{"formula": "tetragonal Ba₂Fe₅SiNi₂", "sg": "P4/mbm", "xc": "ML-r²SCAN", "unscreened Drude plasma energy [eV]": 2.37}